Surrogate-model predictions

Within surrogate r²SCAN+rVV10, a tetragonal potassium tetrachloropalladate(II) (001)/tetragonal calcium peroxide (001) junction is found to have an ideal work of separation of 0.2 J/m².
an orthorhombic silicon disulfide (100)/orthorhombic perovskite barium titanate (010) junction was studied in surrogate r²SCAN+rVV10, where its ideal work of separation equals 0.3 J/m².
Pnnm NiSb2(010) on I4/mmm Ba4Sb2O(101) was studied in surrogate r²SCAN+rVV10 (remark: this method failed a lab check: work of separation), where its ideal work of separation equals 1 J/m².
Within surrogate r²SCAN+rVV10, Pm-3m CuAu3(100) on I4/mcm Hf2Si(001) is found to have an ideal work of separation of 4.4 J/m².
Within surrogate r²SCAN+rVV10, Pnnm CrB4(100) on Pm-3m RuAl(110) is found to have an ideal work of separation of 4.7 J/m².
Within surrogate r²SCAN+rVV10, P6/mmm YGa2(0001) on Fm-3m SrS(100) (remark: this method failed a lab check: work of separation) is found to have an ideal work of separation of 0.7 J/m².
an orthorhombic molybdenum digermanide (001)/tetragonal hafnium dihydride (101) junction was studied in surrogate r²SCAN+rVV10, where its ideal work of separation equals 2.6 J/m².
a cubic cobalt aluminide (110)/hexagonal PtSn(10-11) junction was studied in surrogate r²SCAN+rVV10, where its ideal work of separation equals 2.8 J/m².
Pm-3n Nb3Sn(100) on P4/nmm ZrSiSe(001) was studied in surrogate r²SCAN+rVV10, where its ideal work of separation equals 1.7 J/m².
a hexagonal Zr5Al3C(0001)/delafossite PtCoO2(0001) junction was studied in surrogate r²SCAN+rVV10, where its ideal work of separation equals 6.5 J/m².
Within surrogate r²SCAN+rVV10, Pm-3m HoTl(111) on Fm-3m Pd(100) is found to have an ideal work of separation of 3.9 J/m².
Within surrogate r²SCAN+rVV10, In(101) on VSi2(0001) (C40 structure) (remark: this method has passed no lab check, and failed one on pairs that react) is found to have an ideal work of separation of 1.6 J/m².
Within surrogate r²SCAN+rVV10, an orthorhombic vanadium monoboride (010)/cubic LaMg(100) junction is found to have an ideal work of separation of 2.8 J/m².
a hexagonal scandium diboride (11-20)/FeSi-type PdGa(100) junction was studied in surrogate r²SCAN+rVV10, where its ideal work of separation equals 2.6 J/m².
Within surrogate r²SCAN+rVV10, a body-centered cubic niobium(111)/tetragonal Na2HgO2(110) junction (remark: this method failed a lab check: work of separation) is found to have an ideal work of separation of 3.6 J/m².
Within surrogate r²SCAN+rVV10, a cubic LaZn(111)/trigonal V6C5(0001) junction is found to have an ideal work of separation of 3.3 J/m².